Machine-learning estimates for possibly hypothetical materials (not first-principles results):

Task: estimate the ML-r²SCAN+rVV10 result for trigonal Y2LaAs3 (P-3m1, #164).
Answer: predicted band gap Eg 0.0 eV

Q: What does ML-DD-RSH-CAM give for Al replacing Mg in monoclinic Mg6Se5S (C2/m, #12) (remark: further charges may be stable)?
A: The (0/−1) charge transition level above the VBM is 3.0 eV.

Task: estimate the ML-DD-RSH-CAM result for Br vacancy in Ba(OH)Br (Pnma) (remark: further charges may be stable).
Answer: (+1/0) charge transition level above the VBM 5.9 eV

Task: estimate the ML-r2SCAN result for rhombohedral aluminium arsenite (AlAsO3) (R-3, #148).
Answer: hole eff. mass 1.2 m₀